Properties predicted by machine learning

[ML-r2SCAN+rVV10 with HSE06 band edges] 1L Bi2Se3 contacted by Pd(100) (remark: this method failed a lab check): Schottky barrier height for electrons = -0.47 eV
[ML-r2SCAN+rVV10 with HSE06 band edges] 1L arsenene contacted by Tl(0001) (remark: this method failed a lab check): Schottky barrier height for electrons = 0.49 eV
[ML-r2SCAN+rVV10 with HSE06 band edges] 1L HfS2 contacted by CoSi2(111) (remark: this method failed a lab check): Schottky barrier height for electrons = 0.37 eV
[ML-r2SCAN+rVV10 with HSE06 band edges] 1L WSe2 contacted by Sc(0001) (remark: this method failed a lab check): Schottky barrier height for electrons = 0.69 eV
[ML-r2SCAN+rVV10 with HSE06 band edges] monolayer SnO on IrO2(110) (remark: this method failed a lab check): Schottky barrier height for electrons = 2.24 eV
[ML-r2SCAN+rVV10 with HSE06 band edges] 1L PtTe2 contacted by Sc(0001) (remark: this method failed a lab check): Schottky barrier height for electrons = 1.00 eV
[ML-r2SCAN+rVV10 with HSE06 band edges] 1L MoS2 contacted by Bi(01-12) (remark: this method failed a lab check): Schottky barrier height for electrons = 0.35 eV
[ML-r2SCAN+rVV10 with HSE06 band edges] monolayer PdSe2 on Mo(111) (remark: this method failed a lab check): Schottky barrier height for electrons = 1.29 eV
[ML-r2SCAN+rVV10 with HSE06 band edges] monolayer BiOBr on Os(10-10) (remark: this method failed a lab check): Schottky barrier height for electrons = -0.40 eV
[ML-r2SCAN+rVV10 with HSE06 band edges] 1L GaSe contacted by TiC(100) (remark: this method failed a lab check): Schottky barrier height for electrons = 1.04 eV
[ML-r2SCAN+rVV10 with HSE06 band edges] 1L antimonene contacted by Ir(111) (remark: this method failed a lab check): Schottky barrier height for electrons = 0.98 eV
[ML-r2SCAN+rVV10 with HSE06 band edges] monolayer InSe on VSe2 (remark: this method failed a lab check): Schottky barrier height for electrons = 1.05 eV
[ML-r2SCAN+rVV10 with HSE06 band edges] 1L SnS contacted by ZrC(100) (remark: this method failed a lab check): Schottky barrier height for electrons = 1.19 eV
[ML-r2SCAN+rVV10 with HSE06 band edges] 1L WSi2N4 contacted by In(101) (remark: this method failed a lab check): Schottky barrier height for electrons = 0.76 eV
[ML-r2SCAN+rVV10 with HSE06 band edges] monolayer InSe on NiAl(110) (remark: this method failed a lab check): Schottky barrier height for electrons = 0.49 eV
[ML-r2SCAN+rVV10 with HSE06 band edges] monolayer BiOBr on NbC(100) (remark: this method failed a lab check): Schottky barrier height for electrons = -0.55 eV